Estimated by a model fitted to DFT

surrogate HSE06 predicts that Mg on Si's site next to Te on C's site in 4H-SiC (remark: shallow levels aren't counted) has a ε(+1/0) − E_V of 0.52 eV. estimated HSE06 predicts that a complex of substitutional B on the C sublattice and a V_C vacancy in diamond (remark: shallow levels aren't counted) has a -1/-2 thermodynamic level (from VBM) of 3.28 eV. ML-predicted HSE06 predicts that interstitial iron beside substitutional zinc on the aluminum sublattice in α-Al2O3 [R-3c] (remark: shallow levels aren't counted) has a thermodynamic charge transition level (0/-1) from the valence band of 5.46 eV. surrogate HSE06 gives the F_O-Cl_i complex in rutile TiO2 [P42/mnm] (remark: shallow levels aren't counted) a transition level above valence band (0/-1) of 3.16 eV. ML-predicted HSE06 gives vanadium in an interstitial position complexed with a titanium-on-zinc substitution in wurtzite ZnO [P63mc] (remark: shallow levels aren't counted) a (4+/3+) transition level above the valence band of 1.24 eV. ML-HSE06 predicts that a complex of an extra Cr atom between lattice sites and the Na-on-Mo substitution at nearest-neighbour separation in 2H-MoS2 [P63/mmc] (remark: shallow levels aren't counted) has a 0/-1 level relative to the VBM of 0.5 eV. estimated HSE06 predicts that the Ta_Al-Ni_i pair in wurtzite AlN (remark: shallow levels aren't counted) has a -1/-2 level relative to the VBM of 5.43 eV. estimated HSE06 gives a nearest-neighbor pair of a Ga vacancy and substitutional Hf on the Zn sublattice in crystalline InGaZnO4, with Ga and Zn ordered in rows (remark: shallow levels aren't counted) a E(+2/0) − E_VBM of 0.93 eV. estimated HSE06 gives substitutional Sn on the Ga site next to an extra Cl atom between lattice sites in wurtzite GaN [P63mc] (remark: shallow levels aren't counted) a thermodynamic charge transition level (+1/0) from the valence band of 1.95 eV. ML-predicted DFT-HSE06 predicts that interstitial Cu next to interstitial vanadium (V, which isn't a vacancy) in 2H-WS2 [P63/mmc] (remark: shallow levels aren't counted) has a transition level above valence band (+2/+1) of 0.47 eV. ML-estimated HSE06 gives interstitial Co directly beside the Be-on-Zr substitution in zircon, ZrSiO4 (remark: shallow levels aren't counted) a -1/-2 ionization level above the VBM of 6.2 eV. surrogate HSE06 predicts that a complex of the Hf vacancy and interstitial Ni in monoclinic HfO2 [P21/c] (remark: shallow levels aren't counted) has a ε(+2/+1) referenced to the valence band edge of 0.94 eV.